Surrogate-model predictions

We ran surrogate HSE06 on interstitial H directly beside one Cl atom in an interstitial position in cubic BN and found that its binding energy of the pair in charge state -1 is 1.46 eV.
When substitutional W on the La sublattice beside Al at a La site in hexagonal La2O3 in P-3m1 is calculated with ML-estimated HSE06 (remark: shallow levels aren't counted), the -3/-4 charge-state transition energy above the VBM is 5.05 eV.
When interstitially diffusing P [+3] in Cu2O (cuprite) is calculated with surrogate HSE06, the migration barrier is 1.13 eV.
When Al on the Ga site paired with Ta at a Ga site in zinc-blende GaP is calculated with ML-predicted HSE06 (remark: shallow levels aren't counted), the transition level for 0/-1 relative to the VBM is 2.23 eV.